Surrogate-model predictions for materials that may not exist:

Co$_6$B$_2$Rh$_2$S$_{15}$ in C2, no. 5 by ML-r2SCAN and HSE06 -> clamped-ion dielectric permittivity ε(∞) 13
potassium lead scandium oxide (K$_2$PbSc$_2$O$_6$) in C2/m, no. 12 by ML-r²SCAN -> ion-clamped dielectric constant (r²SCAN) 3.6
radium gold phosphide (Ra$_2$AuP) in P$\bar{3}$c1, no. 165 by ML-r²SCAN -> ion-clamped dielectric constant (r²SCAN) 11
RaSrIBrO in I4mm by ML-r2SCAN and r2SCAN+rVV10 -> clamped-ion dielectric permittivity ε(∞) 3.5
Cs$_2$CuCdGaS$_4$ in Ima2, no. 46 by ML-r²SCAN -> ion-clamped dielectric constant (r²SCAN) 4.5
Ca$_3$Zr$_3$BiB$_7$O$_{21}$ in P$\bar{1}$, no. 2 by ML-HSE06 -> clamped-ion dielectric permittivity ε(∞) 3.4
strontium rubidium oxide (SrRb$_2$O$_4$) in I4$_1$/a, no. 88 by ML-HSE06 -> clamped-ion dielectric permittivity ε(∞) 2.7
yttrium gallium oxide (YGa$_3$O$_6$) in Ia$\bar{3}$, no. 206 by ML-HSE06, on the structure from r2SCANh -> HSE06 electronic dielectric constant 3.8